Output of a DFT surrogate (not calculations).

Compound	Space group	Theory	ε_s
CsLiNpSe3	Cmcm	ML-r2SCAN+rVV10 and HSE06	10
orthorhombic Rb12H8Se3S	Cmc2_1	ML-r2SCAN and r2SCAN+rVV10	7
rhombohedral Sr2Pd3O8	R-3m	ML-r²SCAN	10
trigonal Ba3Cr2H12	P-3m1	ML-r²SCAN	11
rhombohedral K3La3ZrO8	R-3m	ML-r²SCAN	17
cubic KBa3GeSe3	I-43m	ML-r2SCAN and HSE06	12
orthorhombic ordered Ba0.5Ca1.5Si	Pmc2_1	ML-r²SCAN	28
monoclinic CaLa2ZrSe6	C2/m	ML-r²SCAN	21
Sr3Al2As4	C2/c	ML-r2SCAN and r2SCAN+rVV10	15
Bi6As2S3O8	P63cm	ML-r2SCAN and r2SCAN+rVV10	27
orthorhombic CdAmTiSbO7	Imma	ML-r2SCAN+rVV10	30
ScGa7Nb8O32	Cm	ML-r²SCAN	17
Li5AsO	R3	ML-r²SCAN	13
triclinic Pr3Sc3Ga2O12	P-1	ML-r²SCAN	19
triclinic CsY3CdRhF15	P-1	ML-r2SCAN0	7
monoclinic ordered CuAlTe1.5Se0.5	C2	ML-r2SCAN and r2SCAN+rVV10	10